# Learned estimates of DFT results

Ti2AlN (0001) on top of Lu2WO6 (001), fit 3; ML-r2SCAN+rVV10 with HSE06 band edges (remark: this method failed a lab check); n-type Schottky barrier: 0.6 eV
Pt (111) on top of PtS (112); ML-r2SCAN+rVV10 with HSE06 band edges (remark: this method failed a lab check); n-type Schottky barrier: 0.8 eV
P6222 NbSi2(10-11) on P21/m ZrS3(001); ML-r2SCAN+rVV10 with HSE06 band edges (remark: this method failed a lab check); n-type Schottky barrier: 0.2 eV
RhSi (111) on top of WSe2 (0001); ML-r2SCAN+rVV10 with HSE06 band edges (remark: this method failed a lab check); n-type Schottky barrier: 0.6 eV